# Output of a DFT surrogate for possibly hypothetical materials

ML-r2SCAN predicts that LaPd4Sb (Cmmm, orthorhombic) has a longitudinal speed of sound of 4.26 km/s.
ML-r2SCAN gives ScInSi (Pnma, orthorhombic) a longitudinal speed of sound of 4.92 km/s.